Neural-network predictions for known or invented materials (not first-principles results):

crystal  method  remark  valence offset (film less substrate) [eV]
film of SiO2(001) [P41212] on TiO2(110) [P42/mnm], coincidence cell 3  ML-r²SCAN+rVV10 with HSE06 band edges  -  -0.9
film of tetragonal BiOI(001) on hexagonal WS2(0001)  ML-r²SCAN+rVV10 with HSE06 band edges  -  -1.5
film of cubic Sc4C3(110) on rhombohedral Sb2TeSe2(0001)  ML-r²SCAN+rVV10 with HSE06 band edges  -  0.8
film of cubic InP(110) on γ-Sr2GeSe4(100)  ML-r²SCAN+rVV10 with HSE06 band edges  -  1.0
film of cubic GaAs(110) on hexagonal MoTe2(0001), coincidence cell 2  ML-r²SCAN+rVV10 with HSE06 band edges  -  0.0
film of orthorhombic Bi2GeO5(100) on cubic Ca3BiN(110)  ML-r²SCAN+rVV10 with HSE06 band edges  -  -3.4
R3c LiTaO3(11-20) on F-43m BP(110)  ML-r²SCAN+rVV10 with HSE06 band edges  -  -3.9
film of cubic NaCl(100) on orthorhombic LiC(101)  ML-r²SCAN+rVV10 with HSE06 band edges  -  -1.1
film of cubic BP(111)B on trigonal HfS2(0001)  ML-r²SCAN+rVV10 with HSE06 band edges  -  0.9
film of rhombohedral InSe(0001) on orthorhombic La2TiO5(001)  ML-r²SCAN+rVV10 with HSE06 band edges  -  0.4
film of orthorhombic Ca3SiO(110) on monoclinic InTaO4(010)  ML-r²SCAN+rVV10 with HSE06 band edges  -  4.5
film of tetragonal NaMgAs(001) on SiO2(001) [P41212]  ML-r²SCAN+rVV10 with HSE06 band edges  -  4.5
film of orthorhombic Pb3O4(110) on rhombohedral Al4C3(0001)  ML-r²SCAN+rVV10 with HSE06 band edges  -  -1.0
film of rhombohedral GeTe(11-20) on tetragonal Bi2O2Te(103)  ML-r²SCAN+rVV10 with HSE06 band edges  -  0.7
film of cubic GaAs(110) on orthorhombic YCuS2(100)  ML-r²SCAN+rVV10 with HSE06 band edges  -  1.2
P42/mnm TiO2(110) on P-4m2 Si3Ge(210) [diamond structure (310)]  ML-r²SCAN+rVV10 with HSE06 band edges  -  -2.6
film of rhombohedral KErS2(0001) on cubic CaO(100)  ML-r²SCAN+rVV10 with HSE06 band edges  4f levels left out  2.4
film of CaFe2O4-type SrIn2O4(001) on orthorhombic Zn2SnO4(010) [spinel (110)], coincidence cell 2  ML-r²SCAN+rVV10 with HSE06 band edges  -  -0.4
film of cubic CdTe(111)B on monoclinic SrSiO3(11-1)  ML-r²SCAN+rVV10 with HSE06 band edges  -  3.2
film of rock-salt LiF(100) on monoclinic V2Se9(110)  ML-r²SCAN+rVV10 with HSE06 band edges  -  -4.1
film of cubic HfO2(110) on tetragonal BaCu2O2(101)  ML-r²SCAN+rVV10 with HSE06 band edges  -  -1.5
film of orthorhombic Sr2Sn(001) on rhombohedral GeSb2Te4(0001)  ML-r²SCAN+rVV10 with HSE06 band edges  -  0.4
film of tetragonal MgSiAs2(101) on cubic BP(110)  ML-r²SCAN+rVV10 with HSE06 band edges  -  0.0
film of InSe(0001) [P63/mmc] on brownmillerite-type Ca2Al2O5(010)  ML-r²SCAN+rVV10 with HSE06 band edges  -  1.2